Within ML-r2SCAN, Ba(SeTiN)₂ in C2/c is found to have a static ε_r of 25.